Compound	Space group	Case	Functional	Remark	Result
CeRuSi2	P21/m	-	ML-DFT-r2SCAN	-	reflectance (550 nm) 46.3 %
film of cubic RuAl(110) on hexagonal SrCuAs(10-10)	-	-	ML-r²SCAN+rVV10 with HSE06 band edges	this method failed a lab check	hole barrier -0.10 eV
In3AsSe2S	Pmn21	(110) surface	ML-r²SCAN+rVV10	-	estimated gap at face 0.58 eV
Pd38Cu6Ge	Amm2	-	ML-DFT-r2SCAN	-	lead of parallel spins over the best other order 3 meV per magnetic atom
Rb2AsCl3F2	P-1	-	ML-r²SCAN+rVV10 shifted to the HSE06 gap	-	refractive index at long wavelengths 1.72
MnNi2Te2Se	P4/m	-	ML-DFT-r2SCAN	-	interband ε2 (2 eV) 12.3
TlCu4H7	Cm	-	ML-r²SCAN shifted to the HSE06 gap	-	refractive index at 589 nm 2.90
Cu3MoO6	Pa-3	neutral oxygen-site vacancy	ML-DFT-r2SCAN	-	change of the net moment by a vacancy 1.531 μB
ScNiPt	P4/nmm	-	ML-DFT-r2SCAN	-	interband ε2 (0.75 eV) 29.0
In6Cu3N5	P42mc	-	ML-DFT-r2SCAN	-	elastic constant (C11) 154 GPa
BaPt2ZnGa	I-4m2	-	ML-DFT-r2SCAN	-	colour CIELAB (L*) 76.4
Bi3O4F	P31m	-	ML-r²SCAN + SOC	-	r2SCAN gap with the coupling 2.34 eV